These calculated values have been blurred a little, so none is exact.

According to approximate r²SCAN, the upper-bound migration energy E_m parallel to the (0 1 0) plane for potassium hopping between interstitial positions in HfZrO₄ (Pc, ordered ferroelectric, q=+1) equals 1.9 eV.
For a system consisting of the lanthanum–aluminum complex (La_{Zr}–Al_{Hf}) in HfZrO₄ (Pc, ordered alloy phase) (remark: Al_Hf–La_Zr(0) can rearrange into a lower defect; the host may rearrange around Al_Hf–La_Zr(0); Al_Hf–La_Zr can rearrange into a lower defect), the approximate r²SCAN metastable (0/-) defect level above the top of the valence band is about 0.7 eV.
Approximate HSE06 predicts the E_b (> 0 is attractive) for neutral defects for F on O's site next to a vacancy of Zr in monoclinic ZrO2 (P21/c) (remark: the host may rearrange around F_O–v_Zr(0); F_O–v_Zr can rearrange into a lower defect; the host may rearrange around v_Zr(0); v_Zr can rearrange into a lower defect) to be 3.77 eV.
Result for O migration by the vacancy mechanism in ZnS (F-43m, zinc-blende, on S's site, paired with a vacancy of S, charge +2), approximate r²SCAN level, migration barrier in all three dimensions: about 2.00 eV.
In the case of the vacancy–lithium complex (Vac_{Mg}–Li_{Mg}) in rock-salt MgO (remark: the host may rearrange around Li_Mg–v_Mg(+1)), the E_b (> 0 is attractive) for E_F at the VBM from approximate HSE06 is 1.1 eV.
Checked the approximate r²SCAN change in the band offsets of In₀.₅Ga₀.₅As relative to InP for Sb in place of As or P at the interface of In0.5Ga0.5As on InP(001) (0.72×10¹⁴ per cm²) and got about 0.02 eV.
The entry for C on Si's site next to interstitial F in α-quartz SiO2 (P3221) (remark: C_Si–F_i(0) can rearrange into a lower defect; C_Si–F_i can rearrange into a lower defect; F_i can rearrange into a lower defect) records the approximate HSE06 E_b (> 0 is attractive) for neutral defects as 0.88 eV.
System: N on O's site next to Sr on La's site in hexagonal La2O3 (P-3m1) (remark: the host may rearrange around N_O–Sr_La(+1)); functional: approximate HSE06; (+/-) defect level above the top of the valence band: 2.3 eV.
For the segregation energy E_seg from the bulk for Al_Si at the a-Ni₀.₅₀Si₀.₅₀/Si contact (plane 2, site 3, 4 Si neighbours, sample 4), the approximate HSE06 (Ansatz, unrelaxed) value is -0.29 eV.
Method: approximate r²SCAN; property: max. E_TS over solute jumps; structure: the zirconium–vacancy pair moving on the nickel sublattice in NiSi (Pnma, orthorhombic); value: 0.39 eV.
Entry for the calcium–vacancy pair moving on the cadmium sublattice in CdTe (F4̄3m, zinc-blende, q=-2): approximate r²SCAN max. E_TS over solute jumps = 0.22 eV.
Approximate r2SCAN+rVV10 interface separation energy for a tantalum diarsenide (201̄) (C2/m)/tungsten disilicide (001) (I4/mmm) stack: about 2.18 J m⁻².
In approximate r2SCAN+rVV10, the interface separation energy associated with a platinum monogermanide (011) (Pnma)/red lead (110) (Pbam) stack (remark: this method failed a lab check: work of separation) is 0.9 J m⁻².
This section concerns the interface of β-(Al₀.₇₅In₀.₂₅)₂O₃ with β-Al₀.₇₅In₀.₅Ga₀.₇₅O₃, strained to β-Ga₂O₃ (001), whose conduction band offset (β-Al₀.₇₅In₀.₅Ga₀.₇₅O₃ relative to β-Al₁.₅In₀.₅O₃) in approximate dielectric-dependent hybrid+SOC is about -0.80 eV.
System: the calcium iodide/BiBrTe vdW heterojunction; functional: approximate r2SCAN+rVV10 with HSE06 band edges; conduction band offset (CaI₂ relative to BiBrTe): about 1.9 eV.
Evaluating the (-/2-) defect level above the top of the valence band for the titanium–lanthanum complex (Ti_{Hf}–La_{Hf}) in HfZrO₄ (Pc, ordered alloy phase) with approximate PBE0 gives about 3.6 eV.
For the hydrogen–magnesium complex (Hᵢ–Mg_{Ti}) in tetragonal SrTiO₃ (remark: sensitive to the host's soft mode; the perfect host can distort, which the reference lacks; the host may rearrange around Mg_Ti(0)), the E_b (> 0 is attractive) for neutral defects expected from approximate HSE06 is about 2.5 eV.
The approximate HSE06 result for the max. E_TS over solute jumps of the oxygen–vacancy pair moving on the nitrogen sublattice in Si₃N₄ (P6₃/m, β-phase, q=+2) (remark: At the highest saddle the closed shell isn't the lowest electronic state) is about 5.41 eV.
